Surrogate-model predictions

P41212 Ti5Si4(001) on P4/nmm SrHCl(001) was studied in ML-predicted r²SCAN+rVV10 (remark: this method failed a lab check: work of separation), where its work of separation equals 0.52 J/m². Within ML-predicted r²SCAN+rVV10, LiPb (11$\bar{2}$0) [R$\bar{3}$m]/SnNb$_2$O$_6$ (001) [C2/c] (remark: this method failed a lab check: work of separation) is found to have a work of separation of 1.01 J/m². Within ML-predicted r²SCAN+rVV10, TmAu (111) [Pm$\bar{3}$m]/CaCN$_2$ (11$\bar{2}$0) [R$\bar{3}$m] (remark: this method failed a lab check: work of separation) is found to have a work of separation of 1.13 J/m². Within ML-predicted r²SCAN+rVV10, Fd-3m HfMo2(100) on Pm-3m TbHg(100) is found to have a work of separation of 4.05 J/m².